Q: What does ML-r2SCAN meta-GGA give for In2PbO6 (I-42m, no. 121)?
A: The energy of formation is -1.1 eV/atom.